Learned estimates of DFT results for possibly hypothetical materials:

1. monoclinic MnGe2 [C2/m, No. 12]: ML-r2SCAN meta-GGA average linear thermal expansion coefficient at 300 K 19.3 10⁻⁶/K